Machine-learning estimates, not calculations

| Compound | Functional | Remark | Work of separation [J/m²] |
|---|---|---|---|
| Fd-3m LuRh2(111) on P6/mmm ZrB2(0001) | estimated r²SCAN+rVV10 | - | 5.78 |
| TiTe$_{2}$(0001)/Hf$_{5}$Te$_{4}$(110) stack | estimated r²SCAN+rVV10 | - | 0.67 |
| Sr(111) on Si-ended Mo5Si3(110) (W5Si3 structure) | estimated r²SCAN+rVV10 | this method has passed no lab check, and failed one on pairs that react | 1.81 |
| Mo(100)/MgCu$_{2}$(100) stack | estimated r²SCAN+rVV10 | - | 3.64 |
| cubic CuI(111)B/SrZn$_{2}$As$_{2}$(0001) stack | estimated r²SCAN+rVV10 | - | 0.57 |
| Im-3m Nb(110) on F-43m HoAuSn(110) | estimated r²SCAN+rVV10 | this method failed a lab check: work of separation | 3.21 |
| NbIr(110)/CoSn$_{2}$(101) stack | estimated r²SCAN+rVV10 | - | 3.45 |
| Ba$_{2}$PdF$_{6}$(100)/ZnGa$_{2}$Te$_{4}$(100) stack | estimated r²SCAN+rVV10 | - | 0.27 |